# Properties predicted by machine learning for materials that may not exist

We ran ML-DD-RSH-CAM on the Hoᵢ defect in Ho₂BaSe₄ in No. 227 (remark: further charges may be stable; 4f levels left out) and found that its (+/0) level relative to the valence band maximum is 3.1 eV.
We ran ML-HSE on As₅O₁₂ in No. 91 and found that its high-frequency dielectric constant is 3.3.
When KTaO3/LaInO3 on SrHfO3(001) is calculated with an ML model of a dielectric-dependent hybrid+SOC (remark: this method failed a lab check), the valence band lineup (KTaO₃ measured from LaInO₃) is 0.0 eV.
When In₂As₅W₁₀C₃ (0001) in No. 187 is calculated with ML-r²SCAN, the specific surface energy is 0.6 J m-2.